Machine-learning estimates, not calculations

Compound; Theory; Remark; Work of separation [J/m2]
β-Ta₂N(0001) on top of tin selenide (100) (Pnma); estimated r²SCAN+rVV10; this method failed a lab check: work of separation; 2.48
Pnna BiTaO4(110) on P63/mmc BaAgSb(10-12); estimated r²SCAN+rVV10; -; 1.38